Rough figures, taken from calculations and perturbed at random.

In this work, the valence-band offset (PtSe2 minus ZrS2) for the 2D heterostructure ZrS2/PtSe2 (remark: this method failed a lab check: barrier for holes) at the approximate r2SCAN+rVV10 with HSE06 band edges level is about 0.89 eV.
Modelling Ru_i migration in monoclinic HfO2 (P21/c, +1 charge state, unpaired electrons: 1) with approximate HSE06, one finds that the migration barrier in the (1 0 0) plane is 3.47 eV.
The approximate HSE06 data give the metastable transition level ε(+2/+1) measured down from the CBM for Ge on La's site next to Zr on La's site in hexagonal La2O3 (P-3m1) as 1.56 eV.
Within the approximate r²SCAN approximation, the E(d = 4.25 Å) − E(nearest pair) for q = +2 (lowest found) for the zinc-zinc pair (ZnCu–ZnCu) in Cu2O (Pn-3m) takes the value -0.10 eV.
The approximate HSE06 data give the E_bind for neutral defects (positive = bound) for the magnesium-carbon pair (MgGa–CO) in β-Ga2O3 as 1.77 eV.
